Rough figures, taken from calculations and perturbed at random

N migration by the interstitial mechanism in YF3 [Pnma] (orthorhombic, charge -3) was studied in approximate r2SCAN (remark: r2SCAN's barrier changed by +0.31 eV from the smaller supercell to the larger, so it may not be converged in the cell's size), where its kinetic barrier to long-range diffusion (along [0 0 1]) equals 1.43 eV.

Within approximate HSE06, Ar on interstitial sites carrying total charge 0 in bixbyite Sc2O3 is found to have a hopping barrier for long-range diffusion (in all three dimensions) of 2.37 eV.

As migration by the interstitial mechanism in SnO [P4/nmm] (tetragonal, charge -1) was studied in approximate r2SCAN, where its diffusion barrier (within the (0 0 1) plane) equals 0.76 eV.

Ga substituting Ti and migrating via a Ti vacancy in TiN (rock-salt) was studied in approximate r2SCAN (remark: The lowest form has the vacancy as far from the guest as the definition allows, so they may repel, and be kept together only by the definition), where its rate-limiting migration barrier (in all three dimensions) equals 3.44 eV.

Zr_int, q = +4 in ZnO (wurtzite) was studied in approximate HSE06 (remark: In r2SCAN another form that isn't compact lies up to 0.4 eV below the one that the barrier counts from), where its long-range migration barrier (within the (0 0 1) plane) equals 1.31 eV.

Within approximate r2SCAN, Cr(Zr) diffusing via V(Zr) in rock-salt ZrN (remark: The lowest form has the vacancy as far from the guest as the definition allows, so they may repel, and be kept together only by the definition) is found to have an energy barrier for diffusion (excluding formation) (in all three dimensions) of 3.72 eV.

N_O bound to a nearest-neighbour O vacancy carrying total charge +1 in rutile SnO2 was studied in approximate r2SCAN, where its diffusion barrier (along [0 0 1]) equals 1.83 eV.

Within approximate r2SCAN, Pt_i(+2) in MgO (rock-salt) is found to have an activation energy for migration (in all three dimensions) of 0.97 eV.